Crystal & Symmetry & System & Method & Remark & Result \\
\hline
Li₅P₄Sn & R3m & - & ML-PBEsol & - & shear modulus 25 GPa \\
Ba₄Cd₂Fe₃Nb₂O₁₈Ta & P1̄ & - & ML-r2SCAN+U & - & mean electron effective mass 4 electron masses \\
glassy Zr₀.₆Ta₀.₁₆Ti₀.₁₄Hf₀.₁Ox & - & - & ML-r2SCAN with HSE06's shift & a learned potential made the glass; this method failed a lab check & estimated Tauc gap 4.5 eV \\
glassy Si–Te–Se (53 at.% Si, 37 at.% Te and 10 at.% Se) & - & - & ML-HSE06 & a learned potential made the glass & estimated gap without tail states 1.8 eV \\
NbC(100) [Fm3̄m]/BaTe₃(001) [P4̄2₁m], fit 3 & - & - & ML-r2SCAN+rVV10 with HSE06 band edges & this method failed a lab check & electron barrier 0.3 eV \\
Zn3Sn & Pmmn & (001) surface & ML-BEEF-vdW, on RPBE's structures & - & adsorption energy of OOH by BEEF-vdW 3.6 eV \\
Co₈Cr₄Ho₄Si₇ & P2/m & - & ML-r2SCAN, quasi-harmonic to first order & - & mean linear thermal expansion at 300 K by r2SCAN 10 10⁻⁶/K \\
Zn8Cd4Se3S9 & C2 & - & ML-r2SCAN & - & shear modulus 26 GPa \\